# ML estimates (not calculations)

| formula | space group | case | theory | γ_surf [J/m^2] |
|---|---|---|---|---|
| ScB₂F₈ | P4̄n2, #118 | (1 0 0) face | ML-r2SCAN+U | 0.2 |
| MnCdMg₂S₄ | Pmn2₁, #31 | (1 0 0) face | ML-DFT-r2SCAN | 0.6 |